Predictions of a model fitted to DFT for materials that may not exist.

Task: estimate the ML-r²SCAN result for crystalline TaW/ZrO2 (remark: a learned potential made the glass).
Answer: work of separation with slabs frozen at the interface geometry 3.58 J/m^2

Task: estimate the ML-r²SCAN result for crystalline Ru3Ti/ZrO2, with 2 interfacial O atoms per nm² (remark: a learned potential made the glass).
Answer: work of separation with slabs frozen at the interface geometry 3.38 J/m^2